formula  space group  system  functional  E$_{vac}$ − E$_{VBM}$ [eV]
In$_3$AlP$_4$  I$\bar{4}$2m  (102) face  ML-DFT (r2SCAN)  5.62